Ag2 Mn5 Si1 (Cmcm, orthorhombic) | ML-r²SCAN | formation enthalpy -0.05 eV atom⁻¹
Au6 Sr1 Zr4 (P-6, hexagonal) | ML-r²SCAN | formation enthalpy -0.62 eV atom⁻¹